Calculated results with some random noise added

With approximate DFT-HSE06, we obtain for N on P's site next to Te on P's site in zinc-blende GaP [F-43m] (remark: the host may rearrange around N_P–Te_P(-1)) a binding energy of the complex ((N_P-Te_P)′ formed from N_P^{×} + Te_P^{•} + 2 e⁻, positive if bound) of 0.42 eV.
With approximate DFT-HSE06, we obtain for a pair made of a substitutional N impurity and a substitutional Se impurity (N_Si–Se_Si) in diamond cubic silicon [Fd-3m] a charge-state transition level (+1/0) referenced to the VBM of 1.26 eV.
With approximate DFT-HSE06, we obtain for Ga migration by the interstitial mechanism in In2O3 [Ia-3] (bixbyite, charge +3) an energy barrier for three-dimensional migration of 1.3 eV.
Calculations on interstitial He diffusion in gallium(III) arsenide [F-43m] (zinc-blende, neutral) with approximate DFT-r2SCAN yield an energy barrier for three-dimensional migration of 0.18 eV.
With approximate DFT-HSE06, we obtain for substitutional Al on the Si site (Al_Si) in sinoite (disilicon dinitride oxide) a charge-state transition level (0/-1) under the CBM of 6.61 eV.
With approximate DFT-HSE06, we obtain for an In-vacancy complex (In_Ge–v_Ge) in diamond-cubic germanium a charge-state transition level (0/-1) referenced to the VBM of -0.19 eV.
With approximate DFT-HSE06, we obtain for a pair made of a substitutional As impurity and a substitutional Be impurity (As_C–Be_C) in diamond (carbon) a binding energy of the complex ((As_C-Be_C)^{•} formed from As_C^{•} + Be_C^{×}, positive if bound) of 2.49 eV.
With approximate DFT-HSE06, we obtain for a pair made of substitutional Al on the Hf site and substitutional Mg on the Hf site (Al_Hf–Mg_Hf) in HZO [Pc] (ordered arrangement of the alloy atoms) a binding energy of the complex ((Al_Hf-Mg_Hf)′′′ formed from Al_Hf′ + Mg_Hf′′, positive if bound) of 0.32 eV.
With approximate DFT-HSE06, we obtain for a pair made of substitutional Mg on the Al site and substitutional Zr on the Al site (Mg_Al–Zr_Al) in wurtzite aluminum nitride a binding energy of the complex (neutral defects, positive if bound) of 4.78 eV.
With approximate DFT-HSE06, we obtain for Ti on Hf's site next to a vacancy of O in monoclinic HfO2 [P21/c] a charge-state transition level (-1/-2) referenced to the VBM of 5 eV.
With approximate DFT-HSE06, we obtain for K migration by the interstitial mechanism in Sc2O3 [Ia-3] (bixbyite, charge +1) an energy barrier for three-dimensional migration of 1.41 eV.
With approximate DFT-HSE06, we obtain for C on O's site next to Ta on Zr's site in monoclinic ZrO2 [P21/c] (remark: the host may rearrange around C_O–Ta_Zr(+7); C_O–Ta_Zr(+7) may not be converged; C_O(+6) may not be converged) a binding energy of the complex ((C_O-Ta_Zr)^{•••••••} formed from C_O^{••••••} + Ta_Zr^{•}, positive if bound) of -1.06 eV.
Calculations on a pair made of a missing Ga atom and the H interstitial (v_Ga–H_i) in alpha-gallium(III) nitride with approximate DFT-HSE06 yield a charge-state transition level (+1/0) referenced to the VBM of 0.08 eV.
With approximate DFT-r2SCAN, we obtain for interstitial As diffusion in stannous oxide [P4/nmm] (tetragonal, -1 charge state) a migration barrier within the (0 0 1) plane of 0.96 eV.
With approximate DFT-HSE06, we obtain for C on O's site next to Ti on Al's site in α-Al2O3 [R-3c] a charge-state transition level (-1/-2) referenced to the VBM of 6.61 eV.
With approximate DFT-HSE06, we obtain for interstitial H diffusion in magnesia [Fm-3m] (rock-salt, +1 charge state) an energy barrier for three-dimensional migration of 0.25 eV.
With approximate DFT-HSE06, we obtain for a pair made of substitutional Ti on the Hf site and a missing Si atom (Ti_Hf–v_Si) in hafnium orthosilicate [I41/amd] (remark: Ti_Hf–v_Si(-4) may not be converged; the host may rearrange around Ti_Hf–v_Si(-5); Ti_Hf–v_Si(-5) may not be converged; Ti_Hf–v_Si can rearrange into a lower defect) a charge-state transition level (-4/-5) referenced to the VBM of 5.78 eV.
With approximate DFT-HSE06, we obtain for B-vacancy-assisted migration of B-site Y in boron arsenide [F-43m] (zinc-blende, -3 charge state) (remark: In r2SCAN the search met a form with two or more host atoms on other elements' sites, 1.8 eV under the path's top) an energy barrier for three-dimensional migration of 3.44 eV.
Calculations on substitutional N on the O site (N_O) in A-lanthana with approximate DFT-HSE06 (remark: the host may rearrange around N_O(+5); N_O(+5) may not be converged; N_O(+4) may not be converged) yield a charge-state transition level (+5/+4) referenced to the VBM of 1.42 eV.
With approximate DFT-HSE06, we obtain for Ga on Ti's site next to Ga on Ti's site in rutile TiO2 [P42/mnm] (remark: sensitive to the host's soft mode; Ga_Ti–Ga_Ti can rearrange into a lower defect) a binding energy of the complex (Fermi level at the host's own trapped hole's level, positive if bound) of 0.21 eV.
With approximate DFT-HSE06, we obtain for a pair made of substitutional Al on the Ga site and substitutional S on the O site (Al_Ga–S_O) in β-gallium(III) oxide a binding energy of the complex (Fermi level at the conduction band minimum, positive if bound) of -0.34 eV.
Calculations on Ga on Sb's site next to Ga on Sb's site in zinc-blende GaSb [F-43m] with approximate DFT-HSE06 yield a binding energy of the complex (Fermi level in the middle of the gap, positive if bound) of -0.33 eV.
With approximate DFT-HSE06, we obtain for Ge on Si's site next to Sn on Si's site in alpha-quartz SiO2 [P3221] (remark: the host may rearrange around Ge_Si–Sn_Si(-2); a lower state of Ge_Si–Sn_Si(-2) may be missing) a binding energy of the complex (Fermi level at the conduction band minimum, positive if bound) of 0.91 eV.
Calculations on a pair made of substitutional Cl on the C site and substitutional vanadium on the Si site in 4H-silicon carbide [P63mc] with approximate DFT-HSE06 yield a charge-state transition level (0/-1) under the CBM of 0.1 eV.